Surrogate-model predictions

Formula; Space group; Case; Method; Remark; Result
zinc-blende SiGe; -; Li_i defect and the N_Ge substitutional defect side by side, an ordered alloy; ML-HSE06; -; reaction energy gain for N_Ge(-1) + Li_i(+1) → N_Ge–Li_i(0) 1.01 eV
zinc-blende BAs; -; one Ti atom in place of a host B atom paired with substitutional Ca on the B site at nearest-neighbour distance; ML-predicted HSE06; shallow levels aren't counted; +1/0 charge-state transition energy above the VBM 0.22 eV
diamond cubic Si; -; Bi on Si's site next to interstitial Cl; ML-predicted HSE06; -; binding energy of the neutral pair 0.58 eV
alpha-Al2O3; -; complex of a Nb atom occupying an Al site and a vacancy on the O site; ML-HSE06; shallow levels aren't counted; +2/+1 level relative to the VBM 3.57 eV
polar orthorhombic HfO2; -; interstitial In atoms [+1]; estimated HSE06; -; activation energy for migration 1.68 eV
3C-SiC; -; Zn on Si's site next to interstitial N; ML-estimated HSE06; shallow levels aren't counted; transition level above valence band (+1/0) 0.31 eV
monoclinic Ga2O3; -; vanadium in an interstitial position next to Zn on the Ga site; surrogate HSE06; -; pairing energy for neutral pair from neutral constituents (positive = bound) 3.72 eV
rhombohedral LaAlO3; -; Ta_La-F_i complex; ML-estimated HSE06; shallow levels aren't counted; ε(+1/0) − E_V 4.08 eV
m-ZrO2; -; chromium atom at an interstitial site beside substitutional nitrogen on the oxygen sublattice; surrogate HSE06; shallow levels aren't counted; ε(+7/+5) referenced to the valence band edge 1 eV
wurtzite AlN; -; nearest-neighbour pair of one Cd atom in place of a host Al atom and Si at a site normally held by Al; estimated HSE06; -; energy released by the reaction Cd_Al(-1) + Si_Al(+1) → Cd_Al–Si_Al(0) 0.68 eV
Si2N2O; -; interstitial S atom carrying total charge +2, orthorhombic; ML-r2SCAN; -; rate-limiting migration barrier 1.04 eV
NiSi2; Fm-3m; vacancy-assisted S on Ni sites (with V_Ni), fluorite-type; ML-estimated r2SCAN; -; migration barrier 2.78 eV
zinc-blende InP; -; one La atom in place of a host In atom immediately neighbouring the Ga_P substitutional defect; surrogate HSE06; -; complex binding energy for total charge +4 0.29 eV
2H-WSe2; -; F on Se's site next to interstitial K; ML-HSE06; -; energy gain upon F_Se(0) + K_i(+1) → F_Se–K_i(+1) 0.19 eV
germanium; -; nearest-neighbour configuration of an extra Mn atom between lattice sites and the Si-on-Ge substitution; ML-estimated HSE06; shallow levels aren't counted; position of the +1/0 level above the VBM 0.6 eV
c-BN; -; complex of substitutional Se on the N site and the Mg_B substitutional defect at nearest-neighbour separation; surrogate HSE06; -; association energy for Mg_B(-1) + Se_N(+1) → Mg_B–Se_N(0) 0.75 eV
alpha-quartz SiO2; P3221; substitutional F on the O site next to P substituting for O; ML-predicted HSE06; -; binding energy (positive if they attract) (F_O(+1) + P_O(+1) → F_O–P_O(+2)) -0.31 eV
bixbyite In2O3; -; first-neighbour pair formed by Fe occupying one In site and interstitial N; ML-HSE06; shallow levels aren't counted; +2/+1 thermodynamic level (from VBM) 1.25 eV
zinc-blende GaAs; F-43m; S_As substitution next to a C_i interstitial; ML-HSE06; -; binding energy with pair and constituents neutral 1.13 eV
C; Fd-3m; S_C-F_i pair; surrogate HSE06; -; binding energy, neutral complex from neutral partners 5.6 eV
InGaZnO4; P2/m; first-neighbour pair formed by Be substituting for Zn and N at a site normally held by O, an ordered alloy; estimated HSE06; shallow levels aren't counted; transition level above valence band (+2/0) 1.23 eV
La2O3; P-3m1; vanadium migration by the interstitial mechanism, hexagonal, charge 0; ML-DFT-r2SCAN; -; migration barrier 1.21 eV